Surrogate-model predictions

{"formula": "Fd-3m LiGa(111) on P-3m1 BaMg2P2(0001)", "xc": "ML-predicted r²SCAN+rVV10", "remark": "this method failed a lab check: work of separation", "interface separation energy [J m-2]": 1.3}
{"formula": "tetragonal MoSi2(101)/orthorhombic Pd7Se4(110)", "xc": "ML-predicted r²SCAN+rVV10", "interface separation energy [J m-2]": 2.8}
{"formula": "P42/mnm V8N(110) on Fd-3m Ge(100)", "xc": "ML-predicted r²SCAN+rVV10", "remark": "this method failed a lab check: work of separation", "interface separation energy [J m-2]": 3.3}
{"formula": "tetragonal MnIr(112)/perovskite YScO3(100)", "xc": "ML-predicted r²SCAN+rVV10", "remark": "this method failed a lab check: work of separation", "interface separation energy [J m-2]": 2.1}
{"formula": "cubic Nb3Al2C(110)/orthorhombic Rh2S3(001)", "xc": "ML-predicted r²SCAN+rVV10", "remark": "this method failed a lab check: work of separation", "interface separation energy [J m-2]": 3.4}
{"formula": "rhombohedral Ga2O3(01-12)/orthorhombic Rh2O3(100)", "xc": "ML-predicted r²SCAN+rVV10", "interface separation energy [J m-2]": 3.4}
{"formula": "Ca(111)/VC(110) (rock salt type) interface", "xc": "ML-predicted r²SCAN+rVV10", "remark": "this method has passed no lab check, and failed one on pairs that react", "work of interfacial separation per unit area [J m-2]": 3.2}
{"formula": "orthorhombic Fe3Al2Si4(010)/B2 VTc(110)", "xc": "ML-predicted r²SCAN+rVV10", "interface separation energy [J m-2]": 3.8}
{"formula": "fcc Pt(100)/Heusler Co2MnSn(110)", "xc": "ML-predicted r²SCAN+rVV10", "interface separation energy [J m-2]": 4.5}
{"formula": "AlB2-type YbSi2(11-21)/cubic SrTl(100)", "xc": "ML-predicted r²SCAN+rVV10", "interface separation energy [J m-2]": 1.6}
{"formula": "tetragonal HfH2(101)/bcc Na(100)", "xc": "ML-predicted r²SCAN+rVV10", "interface separation energy [J m-2]": 0.7}
{"formula": "orthorhombic ScSi(010)/hexagonal CdS(11-20)", "xc": "ML-predicted r²SCAN+rVV10", "remark": "this method failed a lab check: work of separation", "interface separation energy [J m-2]": 1.1}
{"formula": "Ti(0001) on Ta2C(01−11) (anti-CdI2 structure)", "xc": "ML-predicted r²SCAN+rVV10", "remark": "this method has passed no lab check, and failed one on pairs that react", "work of interfacial separation per unit area [J m-2]": 4.4}
{"formula": "tetragonal MgSiAs2(101)/defect chalcopyrite ZnIn2Te4(100)", "xc": "ML-predicted r²SCAN+rVV10", "interface separation energy [J m-2]": 0.7}
{"formula": "C2/c Cu6Sn5(001) on Fm-3m Pb(100)", "xc": "ML-predicted r²SCAN+rVV10", "interface separation energy [J m-2]": 1.3}
{"formula": "cubic SrHg(110)/trigonal Nd2O2S(0001)", "xc": "ML-predicted r²SCAN+rVV10", "remark": "this method failed a lab check: work of separation", "interface separation energy [J m-2]": 0.8}
{"formula": "tetragonal CoSn2(110)/cubic BaS(100)", "xc": "ML-predicted r²SCAN+rVV10", "remark": "this method failed a lab check: work of separation", "interface separation energy [J m-2]": 0.7}
{"formula": "hexagonal LaGa2(10-11)/hexagonal HfB2(0001)", "xc": "ML-predicted r²SCAN+rVV10", "interface separation energy [J m-2]": 3.3}
{"formula": "Ni(001)/Ti-terminated TiB2(0001) (aluminium diboride type) interface", "xc": "ML-predicted r²SCAN+rVV10", "remark": "this method has passed no lab check, and failed one on pairs that react", "work of interfacial separation per unit area [J m-2]": 5.9}
{"formula": "P6/mmm LaCu2(10-11) on P4/nmm BiOCl(001)", "xc": "ML-predicted r²SCAN+rVV10", "remark": "this method failed a lab check: work of separation", "interface separation energy [J m-2]": 0.7}
{"formula": "cubic V3Si(110)/tetragonal BaS3(001)", "xc": "ML-predicted r²SCAN+rVV10", "remark": "this method failed a lab check: work of separation", "interface separation energy [J m-2]": 3.7}
{"formula": "orthorhombic GeSe(100)/orthorhombic BaSi2O5(100)", "xc": "ML-predicted r²SCAN+rVV10", "interface separation energy [J m-2]": 0.4}
{"formula": "orthorhombic BaH2(001)/cubic YNiBi(100)", "xc": "ML-predicted r²SCAN+rVV10", "interface separation energy [J m-2]": 1.2}
{"formula": "tetragonal MoSi2(101)/hexagonal SrCuAs(10-10)", "xc": "ML-predicted r²SCAN+rVV10", "remark": "this method failed a lab check: work of separation", "interface separation energy [J m-2]": 1.6}